# Predictions of a model fitted to DFT for known or invented materials

Substitutional Fe on the Li site (Fe_Li) in orthorhombic Li2NdAgOTeS (space group Pmmn, No. 59) (under the most favorable growth conditions for the defect) was studied in ML-r2SCAN with HSE06 band edges (remark: further charges may be stable), where its defect formation energy E^f for a mid-gap Fermi level equals 1.48 eV. Si on Al's site in ZnAl10O16 (space group R3m) (in the growth that favours it most) was studied in ML-r2SCAN with HSE06 band edges (remark: further charges may be stable), where its defect formation energy E^f for a mid-gap Fermi level equals 0.22 eV. Within ML-r2SCAN with HSE06 band edges, C on O's site in YOF (space group P21/c) (in the growth that favours it most) (remark: further charges may be stable) is found to have a defect formation energy E^f for a mid-gap Fermi level of 4.08 eV. N on S's site in FeSbS (space group P21/c) (in the growth that favours it most) was studied in ML-r2SCAN with HSE06 band edges (remark: further charges may be stable), where its defect formation energy E^f for a mid-gap Fermi level equals 2.49 eV. Within an ML model of the study of a defect (r2SCAN, against HSE06's band edges), substitutional In on the Ge site (In_Ge) in tetragonal zinc germanium phosphide (space group I-42d, No. 122) (remark: further charges may be stable) is found to have a defect formation enthalpy at mid-gap EF under the growth conditions most favourable to the defect of 0.23 eV. Substitutional Tl on the Pb site (Tl_Pb) in monoclinic Pb3ZrTi2O9 (space group Cm, No. 8) (under the most favorable growth conditions for the defect) was studied in ML-r2SCAN with HSE06 band edges (remark: further charges may be stable), where its defect formation energy E^f for a mid-gap Fermi level equals -0.09 eV. H in an interstitial position (H_i) in monoclinic Mg2CdSe3 (space group Cc, No. 9) was studied in an ML model of the study of a defect (r2SCAN+rVV10, against HSE06's band edges) (remark: further charges may be stable), where its defect formation enthalpy at mid-gap EF under the growth conditions most favourable to the defect equals 1.84 eV. An Ag vacancy (V_Ag) in tetragonal Ag2CdGeS4 (space group I-42m, No. 121) (under the most favorable growth conditions for the defect) was studied in ML-r2SCAN+rVV10 with HSE06 band edges (remark: further charges may be stable), where its defect formation energy E^f for a mid-gap Fermi level equals 0.26 eV.